crystal	space group	system	functional	result
Ru2 Ta1 V1	P4/mmm	(112) facet	ML-RPBE	adsorption energy of N by RPBE -1.73 eV
Fe7AlN2	Fm-3m	(111) surface	ML-r²SCAN	adsorption energy of H by r2SCAN -0.84 eV
Ag1 Mg5 S6	C2/m	(101̄) facet	ML-RPBE	adsorption energy of H by RPBE -0.39 eV
Co3 In4	C2/m	(201̄) facet	ML-RPBE	adsorption energy of CH3 by RPBE 0.81 eV
Sc5 Tl3 Zn1	P6₃/mcm	(101̄0) facet	an ML model of the study of adsorption in HSE06+D4 (starting from r2SCAN's structures)	adsorption energy of C by HSE06+D4 1.26 eV
Co4 Mn1 Rh1 Se2 Ti2	P2/m	(101̄) facet	ML-r²SCAN	adsorption energy of H by r2SCAN -0.61 eV
Si2 Y5	Pnma	(100) facet	ML-r²SCAN	adsorption energy of N by r2SCAN -3.30 eV
AgSn	P63/mmc	(11-22) surface	ML-RPBE	adsorption energy of S by RPBE -0.21 eV
Sc6OsSb2	P-62m	(11-20) surface	ML-RPBE	adsorption energy of H by RPBE -1.01 eV
Ag6 Ge2 Sc1	P1̄	(001) facet	ML-r²SCAN	adsorption energy of O by r2SCAN 0.60 eV
Co1 Dy3 Ga1 Se7	P6₃	(101̄0) facet	ML-RPBE	adsorption energy of H by RPBE 0.21 eV
Nb1 O6 Sc2	P4₂/mnm	(110) facet	ML-r²SCAN	adsorption energy of H by r2SCAN -2.36 eV
Ir5 V3	Amm2	(010) facet	ML-RPBE	adsorption energy of H by RPBE -0.62 eV
Ir1 La2 Mg1 Sr1	P4/mmm	(115) facet	ML-r²SCAN	adsorption energy of F by r2SCAN -3.09 eV
MoSe	P63/mmc	(10-10) surface	an ML model of the study of adsorption in HSE06 (starting from r2SCAN's structures)	adsorption energy of H by HSE06 -0.07 eV
Cu2 O3	R3̄c	(011̄2) facet	ML-r²SCAN	adsorption energy of N by r2SCAN 1.68 eV
Au2 Cd7 In1 Pt2	R3m	(112̄0) facet	ML-RPBE	adsorption energy of H by RPBE -0.04 eV
Co1 Nb1 Os1	Imma	(011) facet	an ML model of the study of adsorption in HSE06 (starting from r2SCAN's structures)	adsorption energy of OH by HSE06 -1.57 eV
LaNb4Sn	Cmmm	(001) surface	ML-BEEF-vdW, on RPBE's structures	adsorption energy of OOH by BEEF-vdW 1.69 eV
Cr3 Si8 V1	Pmma	(001) facet	an ML model of the study of adsorption in HSE06 (starting from r2SCAN's structures)	adsorption energy of COOH by HSE06 -1.39 eV
Bi3 Co4 Ge1	P6₃/mmc	(112̄0) facet	ML-RPBE	adsorption energy of H by RPBE -0.44 eV
Cu3 S2 Se1	Cmcm	(010) facet	ML-RPBE	adsorption energy of H by RPBE 0.03 eV
Cu1 Si2	C2/m	(112) facet	ML-RPBE	adsorption energy of O by RPBE -0.80 eV
Hg1 Lu2 Ni2	Cmmm	(010) facet	ML-RPBE	adsorption energy of O by RPBE -1.85 eV
Ga2 Nb1 Ni3	P4/mmm	(110) facet	ML-RPBE	adsorption energy of S by RPBE -2.40 eV
Pt2 S3 Sn1	P3̄m1	(0001) facet	ML-r²SCAN	adsorption energy of S by r2SCAN 0.49 eV
C6 Hf3 Sc1 W2	P3m1	(101̄0) facet	an ML model of the study of adsorption in HSE06+D4 (starting from r2SCAN's structures)	adsorption energy of OH by HSE06+D4 -1.98 eV
Sr3GaSi5	I4/mcm	(101) surface	an ML model of the study of adsorption in HSE06 (starting from r2SCAN's structures)	adsorption energy of H by HSE06 -0.74 eV
Fe5 Pt7	C2/m	(312) facet	ML-RPBE	adsorption energy of H by RPBE -0.34 eV
As2 Pb1 Sn2	R3̄m	(112̄0) facet	ML-RPBE	adsorption energy of H by RPBE 0.24 eV
Au1 Pd1	Pm3̄m	(310) facet	ML-RPBE	adsorption energy of H by RPBE -0.24 eV
Au1 Cu1	R3̄m	(0001) facet	ML-RPBE	adsorption energy of H by RPBE 0.33 eV